# Surrogate-model predictions (not simulated directly)

Calculations on RbGeNbS5 [P-1] with ML-r²SCAN and r²SCAN+rVV10 yield a static dielectric constant of 16.

With ML-r²SCANh, we obtain for Na3Ga3U2O12 [Ia-3d] a static dielectric constant of 12.

Calculations on KBaPS4 [Pnma] with ML-r²SCAN and r²SCAN+rVV10 yield a static dielectric constant of 9.

Calculations on RbCa5LaHfTa4O19 [P-1] with ML-r²SCAN yield a static dielectric constant of 31.

With ML-HSEsol, we obtain for Zn3Sb2As4 [P43212] a static dielectric constant of 17.

Calculations on magnesium orthotitanate [P2/c] with ML-r²SCAN yield a static dielectric constant of 17.

With ML-r²SCAN+U and HSE06, we obtain for KNiF3 [P63/mmc] a static dielectric constant of 7.

With ML-r²SCAN and r²SCAN+rVV10, we obtain for BaZnAsO4 [I-4] a static dielectric constant of 10.

With ML-r²SCAN+U and HSE06, we obtain for Mn8ZnCd3Sn4O24 [P-1] a static dielectric constant of 14.

Calculations on SrCaNb2VPO12 [P3] with ML-r²SCAN yield a static dielectric constant of 20.

Calculations on Mg2Ti3O8 [P31c] with ML-r²SCANh yield a static dielectric constant of 30.

With ML-r²SCAN and r²SCAN+rVV10, we obtain for SrAl2Se2S2 [Cccm] a static dielectric constant of 8.

With ML-HSEsol, we obtain for SrYAgSeS2 [Amm2] a static dielectric constant of 15.

With ML-r²SCAN and r²SCAN+rVV10, we obtain for AlSe2 [Pm] a static dielectric constant of 9.

Calculations on Na2Si3GeAs6 [Cmc21] with ML-r²SCANh yield a static dielectric constant of 13.

With ML-r²SCAN+U, we obtain for Mn(OH)Br [C2/m] a static dielectric constant of 8.

With ML-r²SCAN, we obtain for Zr2Ge2O11 [P-1] a static dielectric constant of 9.

Calculations on NaAlZr2O6 [C2/c] with ML-r²SCAN yield a static dielectric constant of 12.

Calculations on KCoZrS3 [Pmn21] with ML-r²SCAN yield a static dielectric constant of 22.

With ML-r²SCAN+U and HSE06, we obtain for Ra2MnNbO6 [I4/mmm] a static dielectric constant of 35.

Calculations on KY2NbO6 [P21/c] with ML-HSE yield a static dielectric constant of 19.

Calculations on Nd2Ti3Cd2O12 [C2/m] with ML-r²SCAN yield a static dielectric constant of 69.

Calculations on Sr2Pd2OSe2F2 [I4/mmm] with ML-r²SCAN+U and HSE06 yield a static dielectric constant of 16.

With ML-r²SCAN, we obtain for HeB12 [R-3m] a static dielectric constant of 10.

With ML-r²SCAN, we obtain for Sr5Zn2(BO3)4F2 [C2/c] a static dielectric constant of 10.

Calculations on Ba2Nb2O7 [P-1] with ML-r²SCAN yield a static dielectric constant of 10.

With ML-r²SCAN and r²SCAN+rVV10, we obtain for Ba4Sb2Se [I-42d] a static dielectric constant of 18.

With ML-r²SCAN, we obtain for HfTaV2O6 [R-3] a static dielectric constant of 17.

Calculations on ordered Ba0.5Sr0.5IrO4 [I-4m2] with ML-r²SCAN yield a static dielectric constant of 11.

With ML-HSE, we obtain for thorium titanate [C2/c] a static dielectric constant of 33.

Calculations on Fe(H2AsO2)3 [R-3] with ML-r²SCAN+rVV10 and HSE06 yield a static dielectric constant of 6.5.

With ML-HSE, we obtain for Rb2NaLaF6 [I4/m] a static dielectric constant of 10.